Hf4SiC2Sb [P-6m2] was studied in ML-DFT-r2SCAN, where its predicted band gap equals 0.0 eV.